Predictions of a model fitted to DFT for possibly hypothetical materials:

With ML-r2SCAN, we obtain for GeP3S3Sc4Te (R-3m, No. 166) an imaginary part of the interband dielectric function at 2 eV of 7.6.
Calculations on BaBe2N2 (I4/mcm) with ML-r2SCAN shifted to the HSE06 gap yield a birefringence in the long-wavelength limit of 0.087.
Calculations on Cu2GeTb6 (Immm, No. 71) with ML-r2SCAN yield a ΔE_f with SOC of -0.32 eV per atom.
With ML-r2SCAN, we obtain for CDyFe2Rh (Cmcm, No. 63) (remark: 4f moments left out) a net magnetization of 0.000 μB/atom.
Calculations on YBi3F12 (Pnma) with ML-r2SCAN shifted to the HSE06 gap yield a V_d of 46.6.
With ML-r2SCAN+U, we obtain for ScV3Rh2O11 (P21/m) a largest atomic magnetic moment of 0.81 μB.
Calculations on La9Ti3Ga4Si12Ir12 (P312) with ML-r2SCAN yield an imaginary part of the interband dielectric function at 2 eV of 16.5.
With ML-r2SCAN+rVV10, we obtain for ordered Zr0.25Ti0.75S2 (P-3m1, No. 164) (temp. 300 K) a lattice thermal conductivity (k_L) of 5.4 W m⁻¹ K⁻¹.